Machine-learning estimates, not calculations

According to ML-HSE06, the first-neighbour pair formed by the C-on-O substitution and Si on the Al sublattice in theta-Al2O3 (remark: shallow levels aren't counted) has a +1/0 thermodynamic level (from VBM) of 2.8 eV.

According to ML-estimated HSE06, a nearest-neighbor pair of an extra, interstitial beryllium atom and substitutional germanium on the carbon sublattice in diamond (C) has a binding energy associated with Ge_C(0) + Be_i(0) → Ge_C–Be_i(0) of 0.07 eV.

According to surrogate HSE06, Sn on Zn's site next to a vacancy of Se in zinc-blende ZnSe has a binding energy (Fermi level at mid-gap) of 0.85 eV.

According to ML-predicted HSE06, the +2 state of Ta_C + V_C complex in 4H-SiC has a migration barrier of 5.52 eV.

At the surrogate HSE06 level, the nearest-neighbour configuration of a single C atom replacing Ga and the Sc-on-In substitution in CuAu-type InGaAs2 (an ordered alloy) shows a binding energy with the Fermi level at the valence band's top of 0.04 eV.

At the ML-estimated HSE06 level, Mo interstitial, q = +1 in hafnon, HfSiO4 shows a rate-limiting migration barrier of 0.81 eV.

According to ML-predicted HSE06, the Nb_Ge substitutional defect directly beside interstitial Be in quartz-type GeO2 has a neutral-state association energy of 0.69 eV.

According to estimated HSE06, an extra, interstitial manganese atom next to an oxygen atom at an interstitial site in bixbyite Y2O3 has a binding energy (positive if they attract) (Mn_i(+2) + O_i(0) → Mn_i–O_i(+2)) of 1.53 eV.

At the ML-predicted HSE06 level, I substituting for Sb directly beside Se on the Sb sublattice in zinc-blende GaSb shows a binding energy of the pair in charge state -1 of 0.23 eV.

According to surrogate HSE06, a defect pair of vanadium at an interstitial site and Y substituting for Sn in romarchite (SnO) (remark: shallow levels aren't counted) has a transition level ε(2+/1+) measured from the VBM of 0.55 eV.

At the estimated r2SCAN level, interstitially diffusing Ta carrying total charge +4 in cuprite Cu2O shows a migration barrier of 1.01 eV.

At the ML-estimated HSE06 level, Be at a Zr site next to La replacing a Zr atom in monoclinic ZrO2 shows an energy gain upon Be_Zr(-2) + La_Zr(-1) → Be_Zr–La_Zr(-3) of 0.28 eV.